Estimates for ideal, clean interfaces

{"formula": "InTe (100) on top of hexagonal Co (0001)", "xc": "surrogate r2SCAN+rVV10", "work per unit area to separate the interface into two free surfaces [J/m2]": 1.69}
{"formula": "Pt(001) on NaF(001) (rock salt structure)", "xc": "surrogate r2SCAN+rVV10", "remark": "this method failed a lab check: a work of adhesion's change between two substrates", "reversible work per unit area to separate the interface into two free surfaces [J/m2]": 0.45}
{"formula": "MgB2 (0001) on top of SrPd2 (111)", "xc": "surrogate r2SCAN+rVV10", "work per unit area to separate the interface into two free surfaces [J/m2]": 3.14}
{"formula": "NbIr (100) on top of PtO2 (100)", "xc": "surrogate r2SCAN+rVV10", "remark": "this method failed a lab check: work of separation", "work per unit area to separate the interface into two free surfaces [J/m2]": 5.18}
{"formula": "Pbcn V2C(010) on P-31c Ti3O(0001)", "xc": "surrogate r2SCAN+rVV10", "work per unit area to separate the interface into two free surfaces [J/m2]": 5.01}
{"formula": "Gd2BiO2 (101) on top of NaHoS2 (0001)", "xc": "surrogate r2SCAN+rVV10", "remark": "this method failed a lab check: work of separation", "work per unit area to separate the interface into two free surfaces [J/m2]": 1.19}
{"formula": "Pnnm CrB4(101) on I4mm BaSrTi2O6(110) [perovskite (100)]", "xc": "surrogate r2SCAN+rVV10", "remark": "this method failed a lab check: work of separation", "work per unit area to separate the interface into two free surfaces [J/m2]": 1.88}
{"formula": "TaMoN (001) on top of MgPd (110)", "xc": "surrogate r2SCAN+rVV10", "work per unit area to separate the interface into two free surfaces [J/m2]": 1.94}
{"formula": "Pm-3m RuAl(110) on R-3m RbLuO2(10-14)", "xc": "surrogate r2SCAN+rVV10", "remark": "this method failed a lab check: work of separation", "work per unit area to separate the interface into two free surfaces [J/m2]": 0.87}
{"formula": "Mn2Au (001) on top of SnS (100)", "xc": "surrogate r2SCAN+rVV10", "remark": "this method failed a lab check: work of separation", "work per unit area to separate the interface into two free surfaces [J/m2]": 1.63}
{"formula": "Nb4N5 (001) on top of LiPb (10-11)", "xc": "surrogate r2SCAN+rVV10", "work per unit area to separate the interface into two free surfaces [J/m2]": 1.67}
{"formula": "PtSe2 (0001) on top of Nb3B2 (110)", "xc": "surrogate r2SCAN+rVV10", "work per unit area to separate the interface into two free surfaces [J/m2]": 2.47}
{"formula": "ThN (100) on top of LaRu2 (100)", "xc": "surrogate r2SCAN+rVV10", "work per unit area to separate the interface into two free surfaces [J/m2]": 2.68}
{"formula": "Fm-3m YH2(110) on P-3m1 SrMg2N2(10-11)", "xc": "surrogate r2SCAN+rVV10", "remark": "this method failed a lab check: work of separation", "work per unit area to separate the interface into two free surfaces [J/m2]": 1.43}
{"formula": "Pm-3m ScAl3(100) on I-4 Cu2ZnSnSe4(100)", "xc": "surrogate r2SCAN+rVV10", "remark": "this method failed a lab check: work of separation", "work per unit area to separate the interface into two free surfaces [J/m2]": 1.74}
{"formula": "LaRh (010) on top of TaAs2 (20-1)", "xc": "surrogate r2SCAN+rVV10", "work per unit area to separate the interface into two free surfaces [J/m2]": 1.96}
{"formula": "Sn (110) on top of monoclinic MoTe2 (001)", "xc": "surrogate r2SCAN+rVV10", "work per unit area to separate the interface into two free surfaces [J/m2]": 0.46}
{"formula": "Al (111) deposited on Li2SiO3 (100)", "xc": "surrogate r2SCAN+rVV10", "remark": "this method failed a lab check: a work of adhesion's change between two substrates", "reversible work per unit area to separate the interface into two free surfaces [J/m2]": 0.47}
{"formula": "HfGe2 (010) on top of TaAs2 (10-1)", "xc": "surrogate r2SCAN+rVV10", "work per unit area to separate the interface into two free surfaces [J/m2]": 1.87}
{"formula": "TaNi2 (001) on top of Sr3SnO (100)", "xc": "surrogate r2SCAN+rVV10", "work per unit area to separate the interface into two free surfaces [J/m2]": 2.33}
{"formula": "Cd (0001) deposited on Mo2C (101)", "xc": "surrogate r2SCAN+rVV10", "remark": "this method has passed no lab check, and failed one on pairs that react", "reversible work per unit area to separate the interface into two free surfaces [J/m2]": 2.2}
{"formula": "Ti5Se4 (110) on top of TiSe (10-10)", "xc": "surrogate r2SCAN+rVV10", "work per unit area to separate the interface into two free surfaces [J/m2]": 1.06}
{"formula": "MgB9N (0001) on top of rhombohedral MoS2 (0001)", "xc": "surrogate r2SCAN+rVV10", "work per unit area to separate the interface into two free surfaces [J/m2]": 0.72}
{"formula": "Ca2SnO4 (111) on top of CuAlSe2 (101)", "xc": "surrogate r2SCAN+rVV10", "work per unit area to separate the interface into two free surfaces [J/m2]": 1.39}
{"formula": "TiAl (101) on top of Bi2Ir2O7 (111)", "xc": "surrogate r2SCAN+rVV10", "work per unit area to separate the interface into two free surfaces [J/m2]": 4.25}
{"formula": "Co2MnGa (110) on top of TaS2 (0001)", "xc": "surrogate r2SCAN+rVV10", "work per unit area to separate the interface into two free surfaces [J/m2]": 1.7}
{"formula": "RuO2 (100) on top of MgSb2O6 (001)", "xc": "surrogate r2SCAN+rVV10", "remark": "this method failed a lab check: work of separation", "work per unit area to separate the interface into two free surfaces [J/m2]": 1.42}
{"formula": "Pd (111) deposited on TaB (101)", "xc": "surrogate r2SCAN+rVV10", "remark": "this method has passed no lab check, and failed one on pairs that react", "reversible work per unit area to separate the interface into two free surfaces [J/m2]": 4.61}
{"formula": "Sn (100) on top of Co2B (101)", "xc": "surrogate r2SCAN+rVV10", "work per unit area to separate the interface into two free surfaces [J/m2]": 2.71}
{"formula": "AlGaN2 (010) [wurtzite (10-10)] on top of ThCu2P2 (10-11)", "xc": "surrogate r2SCAN+rVV10", "work per unit area to separate the interface into two free surfaces [J/m2]": 1.16}
{"formula": "Fe3O4 (100) on top of tetragonal YSi2 (001)", "xc": "surrogate r2SCAN+rVV10", "work per unit area to separate the interface into two free surfaces [J/m2]": 1.48}
{"formula": "V2MoO8 (010) on top of Cu2ZnSnS4 (100)", "xc": "surrogate r2SCAN+rVV10", "work per unit area to separate the interface into two free surfaces [J/m2]": 0.32}